Machine-learning estimates, not calculations

estimated r2SCAN+rVV10 predicts that Pm-3m SrTl(110) on C2/m Pt3Si(10-1) has a work of separation of 2.52 J/m².

estimated r2SCAN+rVV10 gives P63/mmc TaS2(0001) on Fm-3m Mg2Si(111) (remark: this method failed a lab check: work of separation) a work of separation of 1.17 J/m².

estimated r2SCAN+rVV10 gives cubic ScAl$_3$ (110) grown on cubic LaB$_6$ (111) a work of separation of 1.71 J/m².

estimated r2SCAN+rVV10 gives Fddd TiGe2(010) on I4/mcm Ta2Ni(110) a work of separation of 4.43 J/m².